# Predictions of a model fitted to DFT for known or invented materials (not simulated directly)

NaBeSb (sodium beryllium antimonide) [P63mc, No. 186] by ML-HSE06 => estimated band gap 1.5 eV
Sr4Sn10Bi7Sb6 (strontium tin bismuth antimonide) [Pm-3m, No. 221] by ML-HSE06 => estimated band gap 0.0 eV
Li12UN6 (lithium uranium nitride) [R-3, No. 148] by ML-HSE06 => estimated band gap 2.7 eV
Sr2PaAlSiS2Br12 [Ibam, No. 72] by ML-HSE06 => estimated band gap 3.1 eV
Mg5Ga5HgBiSb3 [P-1, No. 2] by ML-HSE06 => estimated band gap 0.0 eV
PbAlF5 (lead aluminum fluoride) [I4/m, No. 87] by ML-HSE06 => estimated band gap 6.8 eV
BeFeO3 [Pnma] by ML-HSE06 => estimated band gap 0.7 eV
SrCa2ZnF8 (strontium calcium zinc fluoride) [Cm, No. 8] by ML-DD-r2SCANH with spin-orbit coupling => estimated band gap 10.9 eV
Ti3B20O6N20 [P1, No. 1] by ML-HSE06 => estimated band gap 1.8 eV
Bi16Sc15TaO48 [R3] by ML-HSE06 => estimated band gap 1.0 eV
Ba2OsOF6 [Cc, No. 9] by ML-HSE06 => estimated band gap 1.9 eV
C10H14PbN8O2 [P-1, No. 2] by ML-HSE06 => estimated band gap 4.4 eV